Estimated by a model fitted to DFT

With surrogate r²SCAN+rVV10, we obtain for P63/mmc Tm(10-11) on Pnma BaCO3(001) (remark: this method failed a lab check: work of separation) a work of separation of 1.32 J/m².

Calculations on a hexagonal C (0001)/monoclinic BiVO4 (11-1) stack with surrogate r²SCAN+rVV10 (remark: this method failed a lab check: work of separation) yield a work of separation of 0.34 J/m².

Calculations on a NaCl-type PaAs (100)/monoclinic Sr2Ru3O10 (10-1) stack with surrogate r²SCAN+rVV10 yield a work of separation of 4.95 J/m².

With surrogate r²SCAN+rVV10, we obtain for W(110) on OsO2(110) (rutile structure) (remark: this method has passed no lab check, and failed one on pairs that react) a work of separation of 3.98 J/m².